Machine-learning estimates, not calculations

[surrogate r2SCAN+rVV10] Pm-3m Cu3Au(100) on I4/mmm La2BiO2(101): work of separation per unit area = 1.69 J m⁻²
[surrogate r2SCAN+rVV10] Ibam Ti6Ge5(110) on C2/c Pd5B2(201): work of separation per unit area = 3.33 J m⁻²
[surrogate r2SCAN+rVV10] monoclinic Li3TaO4 (001) with a tetragonal InGaAs2 (001) [zincblende (100)] overlayer: work of separation per unit area = 0.98 J m⁻²
[surrogate r2SCAN+rVV10] tetragonal BiOBr (001) with a tetragonal Mo2N (001) overlayer (remark: this method failed a lab check: work of separation): work of separation per unit area = 0.76 J m⁻²
[surrogate r2SCAN+rVV10] tetragonal SrNb4O6 (001) with a cubic TiRe (100) overlayer: work of separation per unit area = 2.07 J m⁻²
[surrogate r2SCAN+rVV10] Pm-3m Ni3Si(110) on Fm-3m PbS(110) (remark: this method failed a lab check: work of separation): work of separation per unit area = 2.25 J m⁻²
[surrogate r2SCAN+rVV10] Im-3m W(111) on Fd-3m TiW(100) [bcc (100)]: work of separation per unit area = 5.19 J m⁻²
[surrogate r2SCAN+rVV10] hexagonal CdSe (11-20) with an orthorhombic Ca2Si (001) overlayer: work of separation per unit area = 1.18 J m⁻²